# Predictions of a model fitted to DFT

## CsScP2Se6 in No. 8, (20-1) surface plane
ML-r2SCAN+rVV10 results
ionisation energy: 5.02 eV

## Ba(OH)Cl in C2/m, (001) surface
ML-r2SCAN+rVV10 results
ionisation energy: 6.48 eV

## AlHSe in Pbca, (001) surface
ML-r2SCAN+rVV10 results
ionisation energy: 6.51 eV

## MgGa6GeP8 in No. 8, (111) surface plane
ML-DFT (r2SCAN) results
ionisation energy: 5.37 eV

## Ba4Cr5SiAsO12 in No. 82, (101) surface plane
ML-DFT (r2SCAN) results
ionisation energy: 2.80 eV

## HgZnTe2 in P-4m2, (001) surface
ML-DFT (r2SCAN) results
ionisation energy: 5.23 eV

## SrB2C2 in No. 59, (010) surface plane
ML-DFT (r2SCAN) results
ionisation energy: 1.60 eV

## ScCrAsPF12 in No. 5, (40-1) surface plane
ML-r2SCAN+rVV10 results
ionisation energy: 8.57 eV

## VW7(P2O7)8 in No. 2, (001) surface plane
ML-r2SCAN+U results
ionisation energy: 6.10 eV

## BeSnNO in P21, (21-1) surface
ML-r2SCAN+rVV10 results
ionisation energy: 4.98 eV

## Cs2HgRu(CN)6 in No. 225, (111) surface plane
ML-DFT (r2SCAN) results
ionisation energy: 5.93 eV

## MgZnSiIrSbO8 in No. 19, (120) surface plane
ML-DFT (r2SCAN) results
ionisation energy: 5.43 eV

## Al2VO4 in P21/m, (001) surface
ML-r2SCAN+rVV10 results
ionisation energy: 3.22 eV

## BaMgCd2S4 in No. 7, (010) surface plane
ML-r2SCAN+rVV10 results
ionisation energy: 5.73 eV

## Al5P3S3 in No. 9, (010) surface plane
ML-DFT (r2SCAN) results
ionisation energy: 6.17 eV

## Y2Ge4CN6 in P21/c, (010) surface
ML-DFT (r2SCAN) results
ionisation energy: 4.30 eV